Formula & Method & Mass density (ρ) [g/cc] \\
\hline
melt-quenched amorphous Ga₁₈Ge₁₀Se₅₆Si₁₆ & an ML model of a learned potential & 4.08 \\
amorphous Ta57Si43 oxide & an ML model of a learned potential & 4.80 \\
melt-quenched amorphous Ge₀.₄₆Y₀.₂₇Ta₀.₂₇O₂ & an ML model of a learned potential & 5.13 \\
melt-quenched amorphous Ge₀.₈Ga₀.₂ & an ML model of a learned potential & 4.86 \\
amorphous Si93Al7 oxynitride with 21% N & an ML model of a learned potential & 2.45 \\
melt-quenched amorphous As₁₁Se₆₉Si₂₀ & an ML model of a learned potential & 3.46 \\
amorphous La50Al28Sb22 oxide & an ML model of a learned potential & 5.10 \\
melt-quenched amorphous Ge₆Sb₁₈Te₇₆ & an ML model of a learned potential & 5.91 \\
amorphous Sb22Ge14Se64 & an ML model of a learned potential & 4.64 \\
melt-quenched amorphous Ga₁₉Ge₂₁S₄₄Se₁₆ & an ML model of a learned potential & 3.62 \\
melt-quenched amorphous As₁₂S₄₁Sb₉Se₃₈ & an ML model of a learned potential & 3.59 \\
melt-quenched amorphous As₂₇Se₆₄Si₉ & an ML model of a learned potential & 3.89 \\
melt-quenched amorphous Ge₃₀S₆₃Si₇ & an ML model of a learned potential & 2.62 \\
melt-quenched amorphous La₀.₅Al₀.₂₇Si₀.₂₃O₁.₆₁₅ & an ML model of a learned potential & 4.72 \\
amorphous Ge87Sr13 oxynitride with 27% N & an ML model of a learned potential & 3.94 \\
melt-quenched amorphous Si₀.₇₅Al₀.₂₅OxNy (N/(N+O) = 0.07) & an ML model of a learned potential & 2.38 \\